Learned estimates of DFT results for real and hypothetical materials (not first-principles results):

Compound	Functional	Remark	Result
orthorhombic SrCaSn (101)/rhombohedral LaAlO3 (01-12) junction, fit 3	ML-r2SCAN+rVV10 with HSE06 band edges	-	valence band lineup (SrCaSn measured from LaAlO3) 3.39 eV
trigonal SrMg2Sb2 (10-11)/rhombohedral La2GeI2 (0001) junction	ML-r2SCAN+rVV10 with HSE06 band edges	-	valence band lineup (SrMg2Sb2 measured from La2GeI2) 0.80 eV
cubic SrTiO3 (110)/orthorhombic V2MoO8 (100) junction	ML-r2SCAN+rVV10 with HSE06 band edges	-	valence band lineup (SrTiO3 measured from V2MoO8) -0.17 eV
orthorhombic CaTiO3 (100)/rock-salt NiO (100) junction	ML-r2SCAN+rVV10 with HSE06 band edges	-	valence band lineup (CaTiO3 measured from NiO) -1.63 eV
orthorhombic LaYO3 (100)/cubic Mg3NF3 (100) junction	ML-r2SCAN+rVV10 with HSE06 band edges	-	valence band lineup (LaYO3 measured from Mg3NF3) -0.71 eV
I4/mmm La2O2Te(101) on P-31m CdAs2O6(10-11)	ML-r2SCAN+rVV10 with HSE06 band edges	-	valence band lineup (La2O2Te measured from CdAs2O6) 3.93 eV
rhombohedral ZnPdF6 (0001)/tetragonal BPO4 (100) junction	ML-r2SCAN+rVV10 with HSE06 band edges	-	valence band lineup (ZnPdF6 measured from BPO4) 0.18 eV
rhombohedral PrAlO3 (01-12)/tetragonal Ba4As2O (001) junction	ML-r2SCAN+rVV10 with HSE06 band edges	4f levels left out	valence band lineup (PrAlO3 measured from Ba4As2O) -2.65 eV
tetragonal TeO2 (101)/cubic LuNiSb (110) junction	ML-r2SCAN+rVV10 with HSE06 band edges	-	valence band lineup (TeO2 measured from LuNiSb) -2.87 eV
rhombohedral NaErS2 (10-14)/hexagonal MoSe2 (0001) junction	ML-r2SCAN+rVV10 with HSE06 band edges	4f levels left out	valence band lineup (NaErS2 measured from MoSe2) -0.42 eV
hexagonal Mg3BN3 (10-10)/cubic LaAlO3 (100) junction, fit 3	ML-r2SCAN+rVV10 with HSE06 band edges	-	valence band lineup (Mg3BN3 measured from LaAlO3) 1.94 eV
tetragonal BaMoO4 (001)/tetragonal ZrO2 (001) junction	ML-r2SCAN+rVV10 with HSE06 band edges	-	valence band lineup (BaMoO4 measured from ZrO2) -0.36 eV
Fm-3m MgSe(100) on R-3 CaSnO3(10-14)	ML-r2SCAN+rVV10 with HSE06 band edges	-	valence band lineup (MgSe measured from CaSnO3) 2.45 eV
orthorhombic RuSb2 (110)/orthorhombic KO (010) junction	ML-r2SCAN+rVV10 with HSE06 band edges	-	valence band lineup (RuSb2 measured from KO) 0.61 eV
tetragonal K2PdCl4 (001)/half-Heusler DyNiSb (100) junction	ML-r2SCAN+rVV10 with HSE06 band edges	4f levels left out	valence band lineup (K2PdCl4 measured from DyNiSb) -2.99 eV
orthorhombic TcP3 (100)/cubic InP (100) junction	ML-r2SCAN+rVV10 with HSE06 band edges	-	valence band lineup (TcP3 measured from InP) 0.21 eV
chalcopyrite AgInTe2 (001)/tetragonal SrS2 (001) junction	ML-r2SCAN+rVV10 with HSE06 band edges	-	valence band lineup (AgInTe2 measured from SrS2) 0.30 eV
4H SiC (11-20)/orthorhombic Zn2SnO4 (101) [spinel (111)] junction	ML-r2SCAN+rVV10 with HSE06 band edges	-	valence band lineup (SiC measured from Zn2SnO4) 2.14 eV
half-Heusler YNiSb (110)/SiC (110) (F-43m) junction	ML-r2SCAN+rVV10 with HSE06 band edges	-	valence band lineup (YNiSb measured from SiC) 1.46 eV
rock-salt KI (100)/cubic LaAlO3 (110) junction	ML-r2SCAN+rVV10 with HSE06 band edges	-	valence band lineup (KI measured from LaAlO3) 0.85 eV
monoclinic Y2SiO5 (10-1)/cubic Lu2O3 (100) junction	ML-r2SCAN+rVV10 with HSE06 band edges	-	valence band lineup (Y2SiO5 measured from Lu2O3) -0.59 eV
P4/nmm BiOF(001) on I-42m Cu2ZnGeSe4(101)	ML-r2SCAN+rVV10 with HSE06 band edges	-	valence band lineup (BiOF measured from Cu2ZnGeSe4) -2.85 eV
cubic BaF2 (110)/cubic GeTe (100) junction	ML-r2SCAN+rVV10 with HSE06 band edges	-	valence band lineup (BaF2 measured from GeTe) -4.85 eV
hexagonal WSe2 (0001)/trigonal Sm2O2Se (01-11) junction	ML-r2SCAN+rVV10 with HSE06 band edges	4f levels left out	valence band lineup (WSe2 measured from Sm2O2Se) 0.14 eV